| Formula | Space group | Method | Result |
|---|---|---|---|
| MoPt5 | Cmmm | ML-r2SCAN | density of states at the Fermi energy 0.96 per eV per atom |
| Ag6SP2 | P-62m | ML-r2SCAN | interband ε_2 at 2 eV 10.5 |
| tetragonal KInTe2 | I4/mcm | ML-r²SCAN+rVV10 shifted to the HSE06 gap | ordinary refractive index at 589 nm 2.90 |
| La4In12Co2Mo2W | P-3m1 | ML-r2SCAN | magnetization M 0.000 μB per atom |
| monoclinic MgMnB2O6 | C2/c | ML-r²SCAN+U and HSE06 | max. polar LO freq. 1378 cm^-1 |
| trigonal Ag3SbSe3 | P3m1 | ML-r²SCAN+rVV10 | Young modulus 26.9 GPa |
| Ca3Zr11Os4Pd6 | Fm-3m | ML-r2SCAN | interband ε_2 at 1.5 eV 23.7 |
| Sr3Fe2O5I2 | P2/c | ML-r²SCAN+U+rVV10 shifted to the HSE06 gap | predicted excess of the optical onset over the energy gap 0.107 eV |
| orthorhombic C2H2AgClN2S2 | P212121 | ML-r²SCAN+rVV10 | stiffness matrix element C66 8.1 GPa |
| Sr2AlGeP | Cmc21 | ML-r2SCAN | piezoelectric voltage constant g_33 maximized over crystal orientation 30 mV m/N |
| monoclinic Ti3Pd7Si4 | C2/m | ML-r2SCAN | minimum Drude plasma frequency over polarization directions 1.96 eV |
| trigonal Cs3CaCd2Br9 | P-3m1 | ML-r²SCAN+rVV10 | in-plane (ab) electron effective mass 0.277 m_e |
| orthorhombic Sr2ZnAsSb | Cmc21 | ML-r2SCAN | largest thin-film piezoelectric coefficient e_31,f 0.43 C/m² |
| hexagonal Cs2K4BiAs | P-6m2 | ML-r²SCAN+rVV10 | m*_DOS (electrons) 0.153 m_e |
| orthorhombic ScLi10Ag2 | Fmmm | ML-r2SCAN | bulk-to-shear modulus ratio 2.53 |
| ScZn2 | P-62m | ML-r2SCAN | avg. Im ε_inter for λ from 800 to 2500 nm 34.9 |